Predictions of a model fitted to DFT for possibly hypothetical materials:

Within ML-DFT (r2SCAN), orthorhombic Sb2Ga3Zn3 (space group Pmmm) is found to have a width of hyperbolic range of 0.000 eV. monoclinic ordered CaGa1.5Al1.5 (space group Pm) was studied in ML-DFT (r2SCAN), where its width of hyperbolic range equals 0.000 eV. Within ML-DFT (r2SCAN), tetragonal Co9VTa2 (space group P4/mmm) is found to have a width of hyperbolic range of 0.000 eV. tetragonal InSc2Si2 (space group P4/mbm) was studied in ML-DFT (r2SCAN), where its width of hyperbolic range equals 0.000 eV. monoclinic NbTa2Sc3C6 (space group C2/m) was studied in ML-DFT (r2SCAN), where its width of hyperbolic range equals 0.000 eV. tetragonal Sn4CuRu (space group I4/mcm) was studied in ML-DFT (r2SCAN), where its width of hyperbolic range equals 0.000 eV. Within ML-DFT (r2SCAN), monoclinic AgCuFe2Ga2 (space group P21) is found to have a width of hyperbolic range of 0.000 eV. hexagonal AuCu9Ca2 (space group P-6m2) was studied in ML-DFT (r2SCAN), where its width of hyperbolic range equals 0.000 eV. Within ML-DFT (r2SCAN), orthorhombic SnTi (space group Cmcm) is found to have a width of hyperbolic range of 0.000 eV. Within ML-DFT (r2SCAN), Hf3Ti3Ga (space group R-3) is found to have a width of hyperbolic range of 0.000 eV. Within ML-DFT (r2SCAN), YPd8Sb2 (space group Immm) is found to have a width of hyperbolic range of 0.000 eV. Within ML-DFT (r2SCAN), hexagonal Ni2Zn5Mn3U (space group P-6m2) is found to have a width of hyperbolic range of 0.000 eV. Within ML-DFT (r2SCAN), orthorhombic RhNiZrMg (space group Cmmm) is found to have a width of hyperbolic range of 0.000 eV. tetragonal AuPd4La2B3 (space group P-4m2) was studied in ML-DFT (r2SCAN), where its width of hyperbolic range equals 0.000 eV. ScZnNi (space group Pnma) was studied in ML-DFT (r2SCAN), where its width of hyperbolic range equals 0.000 eV. Within ML-DFT (r2SCAN), tetragonal CoZn2Al2 (space group P4/mbm) is found to have a width of hyperbolic range of 0.000 eV.